Estimates for ideal, clean interfaces

body-centered tetragonal In(001)/tetragonal Sn(110) by ML-predicted r2SCAN+rVV10 → ideal work of separation (W_sep) 1 J m-2